Estimates from a network trained on simulations for known or invented materials (not simulated directly).

ML-r²SCAN run on Ba₂ZnSO (P2₁/m) finished: C13 = 29 GPa
ML-r²SCAN run on Na₂GeO₃ (P4̄) finished: C13 = 37 GPa
ML-r²SCAN run on La₅Y₄AlAu₆ (P6₃/mmc) finished: C13 = 48 GPa
ML-r²SCAN+U run on Mg₂MoO₄ (Pbca) finished: C13 = 112 GPa
ML-r²SCAN+rVV10 run on Ca12Sb2H15N (Cmmm) finished: C13 = 23 GPa
ML-r²SCAN run on Y2ScGe2 (Immm) finished: C13 = 40 GPa
ML-r²SCAN run on V₄Mo₃Rh (Pmmm) finished: C13 = 159 GPa
ML-r²SCAN run on La₆Al₁₄Ga₇Ni₂Rh (C2/m) finished: C13 = 47 GPa